Machine-learning estimates, not calculations

[estimated r2SCAN+rVV10] FeAl3Si2(110) [Pbcn] on Cr2AlC(0001) [P6_3/mmc]: interfacial work of separation = 4.3 J/m2
[estimated r2SCAN+rVV10] TiAl3(001) [I4/mmm] on SrZrO3(100) [Pm-3m] (remark: this method failed a lab check: work of separation): interfacial work of separation = 1.5 J/m2